A fitted model's guesses for known or invented materials (not simulated directly).

We ran an ML model of a calculation of effective masses (r²SCAN on HSE06's structure, without spin-orbit coupling) on CaMgAsI (R-3m) and found that its direction-averaged hole mass is 1.2 m₀. When Sb(0001) bonded to LiCl(110) is calculated with ML-r²SCAN+rVV10 with HSE06 band edges, the barrier height Φ_Bn is 4.3 eV. We ran ML-r²SCAN+rVV10 on ordered SnTe0.25S0.75 (Pm) (remark: without LO-TO splitting) and found that its highest-frequency Γ mode without LO–TO splitting is 275 cm^-1. We ran ML-r2SCAN meta-GGA on melt-quenched amorphous bismuth tantalum aluminum niobium oxide (Ta/(Bi+Ta+Al+Nb) = 0.28, Al/(Bi+Ta+Al+Nb) = 0.19, Nb/(Bi+Ta+Al+Nb) = 0.07) (remark: a learned potential made the glass) and found that its static dielectric constant ε_0 is 22. We ran ML-RPBE on the (103) surface plane of Ga6FeCo2Rh3 (P4/mmm) and found that its E_ads(N) from RPBE is 0.1 eV. We ran ML-r2SCAN meta-GGA on ScTaIr2BiSb (I-4) (temperature: 300) and found that its direction-averaged phonon thermal conductivity of the isotopically pure crystal at 300 K from the Boltzmann transport equation with r2SCAN is 12 W/(m K). We ran ML-r2SCAN meta-GGA on Sr6Nd2Ti4O17 (Cc) and found that its electron effective mass is 1.3 m₀. We ran ML-r²SCAN+rVV10 on Sb2H15WC22N14 (P21/m) and found that its electron effective mass is 6 m₀. When YMnAl2 (Cmcm) is calculated with ML-r2SCAN meta-GGA, the plasma energy ħω_p is 3.4 eV. We ran ML-r²SCAN+rVV10 on amorphous Al36Zr34Hf30 oxide (remark: a learned potential made the glass) and found that its Young modulus is 147 GPa. We ran ML-r2SCAN meta-GGA on Mg2SiSe4 (Pnma) (T = 300 K) and found that its isotope-pure lattice thermal conductivity (LTC) is 2.9 W/(m K). When Ra3SrSe4 (Cmmm) is calculated with ML-r²SCAN+rVV10, the effective hole mass is 0.9 m₀. We ran ML-r²SCAN+rVV10 on the AlSb(111)B (F-43m)/CaSe(100) (Fm-3m) interface (remark: this method failed a lab check) and found that its ideal work of separation (W_sep) is 0.7 J/m2. When amorphous As54Ga34Zn12 oxide is calculated with ML-r2SCAN meta-GGA (remark: a learned potential made the glass), the static dielectric constant ε_0 is 9. We ran ML-r2SCAN meta-GGA on AgIn2Ga (Amm2) and found that its estimated energy band gap is 0.0 eV. When the (010) surface plane of calcium fluoroberyllate (CaBeF4) (P21/c) (from the bulk band edges) is calculated with ML-r2SCAN meta-GGA, the VBM depth below vacuum is 9.5 eV. We ran ML-r2SCAN meta-GGA on amorphous SiO2/HfO2 with an oxide layer of Ac, at 3.6×10¹⁴ cations/cm² (remark: a learned potential made the glass; this method failed a lab check; the HfO2 is largely crystalline) and found that its gate threshold voltage shift is -0.60 V. We ran ML-r2SCAN meta-GGA on Tl2Si31C2S (P-1) and found that its shear modulus G is 51 GPa. We ran ML-r2SCAN meta-GGA on ScNb2Ge2 (P4/mbm) and found that its formation energy is -0.7 eV atom⁻¹. When RbGaSnF6 (P3) is calculated with ML-r2SCAN meta-GGA, the electron effective mass is 1.0 m₀. When Pnma Ca3SiO(001) on I41/a BaWO4(001) is calculated with ML-r²SCAN+rVV10 with HSE06 band edges, the valence-band edge of Ca3SiO above that of BaWO4 is 5.9 eV. We ran ML-r2SCAN meta-GGA on Sr2Rh4GaSb3 (P-4m2) and found that its plasma energy ħω_p is 3.7 eV. When interstitial H in ordered W0.5Mo0.5S2 (Pmma) is calculated with an ML model of the study of a defect (r²SCAN+rVV10, against HSE06's band edges) (remark: further charges may be stable), the defect formation energy at mid-gap under the most favorable growth conditions is 2.1 eV. When Sc3CdO (Pm-3m) is calculated with ML-r2SCAN meta-GGA, the electrical resistivity at 300 K is 22 μΩ-cm.